Estimates, from a fitted model

# ML-estimated Debye temperature [K]; ML-estimated atomic volume [Å^3]; ML-estimated melting point [kelvin]; ML-estimated bulk modulus B [GPa]
Al5Ni2 = 550 14.22 1324 120
Lu0.66Sc0.34MnSi = 370 16.98 1746 110
N3Pd = 270 12.75 673 33
Dy0.196Pr0.784Sb0.81Te1.21 = 210 29.8 1687 61
Pr3Ge5.52In0.48Ru8 = 330 17.23 1744 160
BaCu0.82Ge3.18 = 300 21.8 1133 61
Mn3Sn7 = 250 20.7 864 60
GePt2Zn3 = 280 15.19 1157 150
Ni2Os2S7 = 320 15.70 1270 100
IrLaO6Sr2 = 360 14.45 1990 140
Cu2Zn0.96Mg0.04SnS4 = 310 20.1 1271 71
Fe0.37Rh0.63 = 400 13.43 1785 200
CdFeNi4 = 340 12.56 1313 150
Dy1.84Eu0.16O3 = 390 15.10 2533 150
BaBiPt = 150 30.1 1413 61
CrFePSb = 360 15.12 1349 110
CaSiP = 430 22.1 1528 60
YFe6.2Al5.8 = 500 14.10 1589 130
Al0.52Ga0.48As = 360 22.6 1533 75
Al3Ho2Te2 = 260 24.7 1635 62
BNbRe = 480 12.39 2694 320
Cu2GeLaP (I4/mmm) = 330 17.57 1462 100
Bi2Eu = 140 31.8 1130 43
Rb0.7Na0.3 = 73 74.2 332 3.2